Learned estimates of DFT results for known or invented materials (not first-principles results)

compound & space group & case & functional & remark & result \\
\hline
Al$_{3}$B$_{7}$BeMg(10$\bar{1}$1) surface & #187 & - & ML-r2SCAN & - & vacuum work function 4.05 eV \\
C$_{7}$H$_{6}$O$_{4}$ & #2 & - & ML-r²SCAN+rVV10 & - & average electron effective mass 5.1 m_e \\
AlBaCaF$_{7}$ & #13 & - & ML-r2SCAN & - & isotopically pure average lattice thermal conductivity at 300 K (r2SCAN, BTE) 1.44 W/mK \\
HfO$_{6}$Ti$_{2}$ & #29 & - & ML-r2SCAN & - & B$_{0}$ 193 GPa \\
Nb & #229 & isolated Si solute atom & ML-r2SCAN & - & E$_{sol}$ relative to the pure solute element -1.10 eV \\
Mn$_{2}$OTi$_{4}$(110) surface & #227 & - & ML-RPBE & - & adsorption energy of atomic oxygen at the GGA-RPBE level -3.00 eV \\
InO$_{4}$Ta & #13 & S$_\text{i}$ & an ML model of the study of a defect (r²SCAN, against HSE06's band edges, with one trapped carrier's self-interaction removed) & further charges may be stable & ΔE$_{f}$ of the defect at midgap under optimal growth conditions for its formation 4.09 eV \\
amorphous As80La14Y6 oxide & - & - & ML-r2SCAN & a learned potential made the glass & estimated band gap (tail states included) 3.43 eV \\